Estimated by a model fitted to DFT

P63/mmc Ti2AlN(0001) on C2/m NiPS3(001) | ML-estimated r2SCAN+rVV10 (remark: this method failed a lab check: work of separation) | interface separation energy: 3.3 J/m²
P4/mmm FeNi(100) on Cmcm Fe3Al2Si4(001) | ML-estimated r2SCAN+rVV10 | interface separation energy: 4.2 J/m²
Fm-3m LaMg3(111) on P63/mmc Ti3SiC2(0001) | ML-estimated r2SCAN+rVV10 | interface separation energy: 3.2 J/m²
R-3m Ca2PI(0001) on Fm-3m LiBr(110) | ML-estimated r2SCAN+rVV10 | interface separation energy: 0.2 J/m²
cubic KCl (110)/body-centered cubic Ag$_{3}$PO$_{4}$ (110) interface | ML-estimated r2SCAN+rVV10 | interface separation energy: 0.7 J/m²
orthorhombic ZrPtGe (001)/rhombohedral RbErS$_{2}$ (0001) interface | ML-estimated r2SCAN+rVV10 (remark: this method failed a lab check: work of separation) | interface separation energy: 0.5 J/m²
Pm-3m KMgF3(100) on R-3m BaGeF6(01-12) | ML-estimated r2SCAN+rVV10 | interface separation energy: 0.6 J/m²
monoclinic Pt$_{3}$Si (11-1)/bct In (110) interface | ML-estimated r2SCAN+rVV10 | interface separation energy: 2.4 J/m²